Learned estimates of DFT results (not first-principles results)

We ran ML-r²SCAN+rVV10 on CaF2(110) grown on rhombohedral Al2O3(01-12) (remark: this method failed a lab check) and found that its work of separation is 1.20 J/m².
When Fm-3m Ar(100) on I-4 Cu2ZnSnS4(100) is calculated with ML-r²SCAN+rVV10 (remark: this method failed a lab check), the work of separation is 0.12 J/m².
When Ta(110) grown on SrZnO2(001) is calculated with ML-r²SCAN+rVV10 (remark: this method failed a lab check), the work of separation is 2.75 J/m².
We ran ML-r²SCAN+rVV10 on DyH2(111) grown on Bi2S3(100) (remark: this method failed a lab check) and found that its work of separation is 1.25 J/m².